Task: estimate the ML-r2SCAN meta-GGA result for Be2Al8Cd3As8Se5 (P2/c).
Answer: isotope-pure κph at T = 300 K, averaged over directions (BTE, r2SCAN) 7.1 W/mK

Q: What does ML-r2SCAN+rVV10 give for tetragonal Ta₂Fe₂SnTe (P4̄2m) (temperature: 300)?
A: The isotope-pure κph at T = 300 K, averaged over directions (BTE, r2SCAN) is 21.8 W/mK.

Task: estimate the ML-r2SCAN meta-GGA result for orthorhombic Na₄Mg₃H₁₀ (Cmce) (at 300 K).
Answer: lattice thermal conductivity without isotope scattering 3.02 W/mK

Q: What does ML-r2SCAN+rVV10 give for Cs2BaThTe4 (R-3) (at 300 K)?
A: The lattice thermal conductivity without isotope scattering is 1.03 W/mK.

Q: What does ML-r2SCAN meta-GGA give for triclinic Hf₃Zr₆Si₂GeO₂₃ (P1̄)?
A: The isotope-pure κph at T = 300 K, averaged over directions (BTE, r2SCAN) is 2.42 W/mK.

Q: What does ML-r2SCAN+U give for MgNi2TeO6 (P21/c) (at 300 K)?
A: The lattice thermal conductivity without isotope scattering is 4.6 W/mK.

Q: What does ML-r2SCAN meta-GGA give for trigonal BaCaAl₄O₈ (P3̄1m)?
A: The isotope-pure κph at T = 300 K, averaged over directions (BTE, r2SCAN) is 4.5 W/mK.

Task: estimate the ML-r2SCAN+rVV10 result for monoclinic SbScTe₃ (P2₁/m).
Answer: isotope-pure κph at T = 300 K, averaged over directions (BTE, r2SCAN) 2.39 W/mK

Q: What does ML-r2SCAN meta-GGA give for monoclinic BaSrSn₂Te₄ (C2/c)?
A: The isotope-pure κph at T = 300 K, averaged over directions (BTE, r2SCAN) is 0.65 W/mK.

Q: What does ML-r2SCAN+rVV10 give for tetragonal Ca₅TeS₄ (I4/m) (at 300 K)?
A: The lattice thermal conductivity without isotope scattering is 7.1 W/mK.

Q: What does ML-r2SCAN meta-GGA give for monoclinic Cu₃PSe₃S (Cm) (at 300 K)?
A: The lattice thermal conductivity without isotope scattering is 3.03 W/mK.

Task: estimate the ML-r2SCAN+rVV10 result for rhombohedral Rb₃Sc₃HfS₈ (R3̄m) (at 300 K).
Answer: lattice thermal conductivity without isotope scattering 2.66 W/mK

Task: estimate the ML-r2SCAN+rVV10 result for rhombohedral NaLi₂TlCl₆ (R3).
Answer: isotope-pure κph at T = 300 K, averaged over directions (BTE, r2SCAN) 0.94 W/mK

Q: What does ML-r2SCAN meta-GGA give for orthorhombic aluminum chromate (Pbcn)?
A: The isotope-pure κph at T = 300 K, averaged over directions (BTE, r2SCAN) is 2.52 W/mK.

Task: estimate the ML-r2SCAN meta-GGA result for tetragonal K₅AgI₄ (I4/mmm) (at 300 K).
Answer: lattice thermal conductivity without isotope scattering 0.73 W/mK

Task: estimate the ML-r2SCAN meta-GGA result for orthorhombic Sr₃MoN₄ (Pmn2₁) (at 300 K).
Answer: lattice thermal conductivity without isotope scattering 5.1 W/mK